Estimates from a network trained on simulations for materials that may not exist.

Q: What does ML-DFT-r2SCAN give for Cs2PtF6 in P-31m (temperature: 300 K)?
A: The isotopically pure lattice thermal conductivity is 0.80 W/(m K).